Q: What does ML-r2SCAN give for Nb2HfUC4 (space group P2/m)?
A: The estimated bandgap is 0.00 eV.

Task: estimate the ML-r2SCAN+rVV10 result for P2/c InTaO4 (110) with a P6_3/mcm Sc5Si3 (0001) overlayer (remark: this method failed a lab check).
Answer: separation work 3.13 J/m2

Q: What does ML-r2SCAN give for Co2MoGe (space group Fm-3m)?
A: The modulus of rigidity is 72 GPa.

Task: estimate the ML-r2SCAN result for Ga3BAs2P2 (space group P2_1/c).
Answer: modulus of rigidity 61 GPa

Q: What does ML-HSE06, on the structure from r2SCAN+U give for CoSnI2O8 (space group C2/c)?
A: The high-frequency dielectric constant ε∞ is 4.04.

Task: estimate the ML-r2SCAN with HSE06's shift result for amorphous B–Sr–O–N (33 at.% B, 11.6 at.% Sr, 44.4 at.% O and 11.1 at.% N) (remark: a learned potential made the glass; this method failed a lab check).
Answer: estimated E_Tauc 5.40 eV

Task: estimate the ML-r2SCAN result for O/Nb site exchange in ordered AlTa0.25Nb0.75O4 (space group Pm) (charge: 0).
Answer: energy required to interchange two atoms on nearby lattice sites 10.01 eV

Task: estimate the ML-r2SCAN result for CdBi2 (space group P41212).
Answer: modulus of rigidity 10.5 GPa